Estimates for ideal, clean interfaces

Within ML-predicted r²SCAN+rVV10, P63/mmc NiSb(0001) on P63mc InN(0001)A (remark: this method failed a lab check: work of separation) is found to have a W_sep of 2.37 J m⁻². the ZrPtGe(001)/HfIr₃(100) interface was studied in ML-predicted r²SCAN+rVV10, where its W_sep equals 4.86 J m⁻².